* orthorhombic Ag3S4I [Cmce]: ML-HSEsol (remark: without LO-TO splitting) top zone-centre optical mode 490 1/cm
* Sr2HgO2Cl2 [C2/m]: ML-HSEsol (remark: without LO-TO splitting) top zone-centre optical mode 663 1/cm
* triclinic Ba8HgNi7F32 [P1]: ML-r²SCAN+U (remark: without LO-TO splitting) top zone-centre optical mode 498 1/cm
* monoclinic Sr3MoO6 [P2_1/c]: ML-r2SCAN (remark: without LO-TO splitting) top zone-centre optical mode 761 1/cm
* cubic Mn3Pd [Pm-3n]: ML-r2SCAN (remark: without LO-TO splitting) top zone-centre optical mode 249 1/cm
* rhombohedral CaGe3S4 [R-3m]: ML-r2SCAN (remark: without LO-TO splitting) top zone-centre optical mode 301 1/cm
* rhombohedral BaAcAsSe [R3m]: ML-r²SCAN+rVV10 (remark: without LO-TO splitting) top zone-centre optical mode 153 1/cm
* tetragonal TbBi2O4Br [P4/mmm]: ML-r2SCAN (remark: without LO-TO splitting) top zone-centre optical mode 537 1/cm
* Ra2WO5 [P21/c]: ML-HSE06 (remark: without LO-TO splitting) top zone-centre optical mode 868 1/cm
* orthorhombic ZnAl2GeN4 [Pmn2_1]: ML-r²SCAN+rVV10 (remark: without LO-TO splitting) top zone-centre optical mode 794 1/cm
* monoclinic CeZrF7 [P2_1]: ML-r²SCAN+U (remark: without LO-TO splitting) top zone-centre optical mode 622 1/cm
* rhombohedral Cs6Rb6CdPbF16 [R-3]: ML-r²SCAN+rVV10 (remark: without LO-TO splitting) top zone-centre optical mode 331 1/cm
* MgZn7S8 [F-43m]: ML-r2SCAN (remark: without LO-TO splitting) top zone-centre optical mode 367 1/cm
* tetragonal AgInSe2 [I-42d]: ML-HSEsol (remark: without LO-TO splitting) top zone-centre optical mode 215 1/cm
* Rb2Ti12O25 [P1]: ML-HSE06 (remark: without LO-TO splitting) top zone-centre optical mode 951 1/cm
* tetragonal K2MnF4 [I4/mmm]: ML-r²SCAN+U (remark: without LO-TO splitting) top zone-centre optical mode 420 1/cm
* rhombohedral SrGaF6 [R-3m]: ML-r2SCAN (remark: without LO-TO splitting) top zone-centre optical mode 547 1/cm
* AlBN2 [Pmc21]: ML-r2SCAN (remark: without LO-TO splitting) top zone-centre optical mode 1087 1/cm
* tetragonal BaPr2ZnO5 [I4/mcm]: ML-r2SCAN (remark: without LO-TO splitting) top zone-centre optical mode 637 1/cm
* Hf3BN5 [P4/ncc]: ML-r²SCANh (remark: without LO-TO splitting) top zone-centre optical mode 1173 1/cm
* orthorhombic Gd2BeB2O7 [Fmm2]: ML-r2SCAN (remark: without LO-TO splitting) top zone-centre optical mode 1252 1/cm
* K2As2O7 [Ima2]: ML-r2SCAN (remark: without LO-TO splitting) top zone-centre optical mode 979 1/cm
* tetragonal La2SiTe [I-42d]: ML-HSEsol (remark: without LO-TO splitting) top zone-centre optical mode 257 1/cm
* orthorhombic KTeO2(NO3) [Pbcn]: ML-r2SCAN (remark: without LO-TO splitting) top zone-centre optical mode 1445 1/cm
* calcium-intercalated graphite (CaC6): ML-r2SCAN (remark: without LO-TO splitting) top zone-centre optical mode 1459 1/cm
* Ga2RuO5 [R-3m]: ML-r2SCAN (remark: without LO-TO splitting) top zone-centre optical mode 749 1/cm
* hexagonal Sr5V3O12Cl [P6_1]: ML-r2SCAN (remark: without LO-TO splitting) top zone-centre optical mode 915 1/cm
* La4Al6O15 [C2/c]: ML-r2SCAN (remark: without LO-TO splitting) top zone-centre optical mode 904 1/cm
* cubic Cs8GeP4 [Fd-3m]: ML-r2SCAN (remark: without LO-TO splitting) top zone-centre optical mode 279 1/cm
* trigonal MgZnSeS [P3m1]: ML-r²SCAN+rVV10 (remark: without LO-TO splitting) top zone-centre optical mode 344 1/cm
* triclinic SrSi7P10 [P1]: ML-r2SCAN (remark: without LO-TO splitting) top zone-centre optical mode 536 1/cm
* orthorhombic Ta2V9Ga5C8 [Pna2_1]: ML-r2SCAN (remark: without LO-TO splitting) top zone-centre optical mode 790 1/cm